# Predictions of a model fitted to DFT for possibly hypothetical materials

We ran ML-r²SCAN+rVV10 shifted to the HSE06 gap on monoclinic C₁₆H₂Cl₂F₁₀Ag₄ [Cm, monoclinic] and found that its birefringence at long wavelengths is 0.32. When monoclinic NaYbCoWO₆ [P2₁, monoclinic] is calculated with ML-r²SCAN+U shifted to the HSE06 gap, the birefringence at long wavelengths is 0.072.